Surrogate-model predictions

compound	system	theory	binding energy of the pair in charge state 0 [eV]
monoclinic HfO2	nearest-neighbor pair of Na replacing a Hf atom and substitutional K on the Hf sublattice	estimated HSE06	2.13